Calculated results with some random noise added

[approximate HSE06] polar orthorhombic HfO2, nearest-neighbour pair of Si substituting for Hf and a single C atom replacing O: ε(+1/-2) − E_V = 3.67 eV
[approximate HSE06] α-Al2O3, nearest-neighbour configuration of Ga substituting for Al and Mg at a site normally held by Al: transition level for +1/0 relative to the VBM = 0.04 eV